ML estimates for possibly hypothetical materials

(010) TiCuAs surface (Pnma, No. 62) by ML-RPBE => E_ads(N) from RPBE -0.95 eV
interface between ZnTi and amorphous HfO₂ by ML-r2SCAN (remark: a learned potential made the glass) => work of separation W_sep without relaxation 2.71 J m⁻²